# Output of a DFT surrogate for possibly hypothetical materials

Bi3O14P3 [C2, No. 5] by ML-r²SCAN shifted to the HSE06 gap => birefringence at 589 nm 0.076
KGeSbTe3 [P3m1, No. 156] by ML-r²SCAN+rVV10 shifted to the HSE06 gap => birefringence at 589 nm 1.58
UO2Br2·3H2O [P21/c, No. 14] by ML-r²SCAN+rVV10 shifted to the HSE06 gap => birefringence at 589 nm 0.110
Ag4Rb2S3 [C2/m, No. 12] by ML-r²SCAN shifted to the HSE06 gap => birefringence at 589 nm 0.37
Pb6WO12B2 [Cmcm, No. 63] by ML-r²SCAN+rVV10 shifted to the HSE06 gap => birefringence at 589 nm 0.054
PuBa2Li2Se5 [C2/m, No. 12] by ML-r²SCAN+rVV10 shifted to the HSE06 gap => birefringence at 589 nm 0.36
CdUO4 (cadmium uranate) [Pbcm, No. 57] by ML-r²SCAN shifted to the HSE06 gap with spin–orbit coupling => birefringence at 589 nm 0.082
SbB2O5H [P31, No. 144] by ML-r²SCAN shifted to the HSE06 gap with spin–orbit coupling => birefringence at 589 nm 0.049